Output of a DFT surrogate for materials that may not exist (not calculations)

- La2Sc3Mn5Si5 [C2/m]: ML-r2SCAN (remark: without LO-TO splitting) top optical phonon 340 cm⁻¹
- Se$_{0.81}$Sb$_{0.15}$Ge$_{0.04}$ glass: ML-r2SCAN with HSE06's shift (remark: a learned potential made the glass; this method failed a lab check) predicted Tauc gap 1.33 eV
- Ir [Fm-3m], dilute Mg solute: ML-r2SCAN heat of solution from its element -0.77 eV
- K$_{2}$Sc$_{6}$Bi$_{9}$ [P-31m]: ML-r2SCAN bulk modulus 27.5 GPa
- Si (110) with a MoN overlayer, with Ag segregation: ML-r2SCAN with HSE06 band edges (remark: this method failed a lab check) electron barrier 0.45 eV
- Ca2PtSe4 [Pmn21], (010) surface: ML-r2SCAN+rVV10 ionization potential 5.24 eV
- (110) ZnCN$_{2}$ surface [Immm]: ML-r2SCAN+rVV10 ionization potential 5.79 eV
- BaPdO$_{3}$ [R3m], $\mathrm{La_{Pd}}$ center: ML-HSE06 (remark: further charges may be stable) transition level above valence band (+1/0) 0.69 eV